formula  space group  case  theory  remark  result
CuMg₃Y₄  P4/mmm  -  ML-DFT-r2SCAN  -  predicted E_gap with SO coupling 0.0 eV
Hf3SnS8  R-3m  -  ML-r2SCAN+rVV10  -  electron mass m* in the basal (ab) plane 0.3 mₑ
Ni₂Cd₃Sc  Cmmm  -  ML-DFT-r2SCAN  -  ħω of the lowest plasmon 11 eV
YScCu2Pt4Rh2  Cm  -  ML-DFT-r2SCAN  -  lowest bare plasma energy over all polarisations 3.1 eV
Ta₅Ge₄Mn  P6₃/mmc  -  ML-DFT-r2SCAN  -  ħω of the lowest plasmon 21 eV
Ag₂ZnMgSr  Cmc2₁  -  ML-DFT-r2SCAN  -  lowest bare plasma energy over all polarisations 4.6 eV
Au₃Rh₂Al₆Ti₆Ta₇  P1  -  ML-DFT-r2SCAN  -  worst-axis ρ0λ 51 ×10⁻¹⁶ Ω m²
LiPbPO4  Pna21  -  ML-DFT-r2SCAN  -  c-axis electron effective mass 0.8 mₑ
AlK₃O₃  C2/m  -  ML-DFT-r2SCAN  -  optical birefringence 0.03
LaScO₄  Cm  F-for-O substitution  ML-DFT-HSE06  further charges may be stable  trap depth Ec − Et (+/0) 3.6 eV
AgTi₂Si₄  Cmcm  -  ML-DFT-r2SCAN  -  vt 4.2 km s⁻¹
Pt₄PdMnAs  P4/mmm  -  ML-DFT-r2SCAN  -  solar absorptance of an opaque sample 38 %
distrontium rhodate  I4₁/acd  -  ML-DFT-r2SCAN  -  volume per atom 14 A^3/atom
Ga₅Mn  R3̄c  -  ML-DFT-r2SCAN  -  L* (CIELAB colour) 84
Sr₂PH  Fd3̄m  -  ML-DFT-r2SCAN  -  refractive index n 2.4
Si₃Sn₃Pt₂S₁₆  R3̄m  at 300 K  ML-r2SCAN+rVV10  -  heat-carrier mean free path (median) 100 nm